# Properties predicted by machine learning for materials that may not exist (not first-principles results)

Q: What does ML-r2SCAN with HSE06's shift give for a-Ca–Hf–Ti–O (27.1 at.% Ca, 8.5 at.% Hf, 6.8 at.% Ti and 57.6 at.% O) (remark: a learned potential made the glass; this method failed a lab check)?
A: The estimated Eg (Tauc) is 4.74 eV.

Q: What does ML-r2SCAN+rVV10 give for Ba and Ir on each other's sites in monoclinic BaIr4S8 [No. 12] (charge: 0)?
A: The total energy change on exchanging the positions of two nearby atoms is 6.10 eV.